# ML estimates for possibly hypothetical materials

Task: estimate the ML-DFT (r2SCAN) result for monoclinic B2AsP in P2_1/c (remark: without LO-TO splitting).
Answer: highest zone-center phonon 820 cm-1